In place of calculations or measurements, all entries below give a machine-learned model's estimate of what the named method would yield. Some random noise has been added.

Entry for a layer of Mo(110) on a substrate of thortveitite-type Y2Si2O7(110) with 7.6e14 Al atoms per square centimetre sandwiched between them (remark: this method failed a lab check: a work of adhesion's change between two substrates): estimated r2SCAN+rVV10 interfacial work of separation = 1.5 J/m².
[estimated r2SCAN+rVV10] The separation energy per unit area (after relaxation, impurity kept on the side that minimizes the energy) for the Al(001)/MoSi2(001) (molybdenum disilicide structure) junction incorporating B impurities at 6.5e14 cm⁻² (remark: this method has passed no lab check, and failed one on pairs that react) is about 2.6 J/m2.
For the Co_i defect at the interface that Si(001) forms with amorphous ErLaO3 (remark: an idealized interface; a learned potential made the glass), the segregation energy per atom (most stable interface position minus a position inside the semiconductor) expected from estimated r2SCAN is -0.73 eV.
In this work, the separation energy per unit area (after relaxation, impurity kept on the side that minimizes the energy) for the interface between Ni(001) and baddeleyite-type HfO2(-111) containing O impurities at 6.9e14 cm⁻² (remark: this method failed a lab check: a work of adhesion's change between two substrates) at the estimated r2SCAN+rVV10 level is about 1.34 J/m2.
In the case of Co(0001) deposited over 2/3 ML of N on rock salt-type TiN(110) (remark: not checked against measurements), the film-substrate work of separation (including relaxation, with the impurity remaining on the surface where it is more stable) from estimated r2SCAN is 2.6 J/m2.
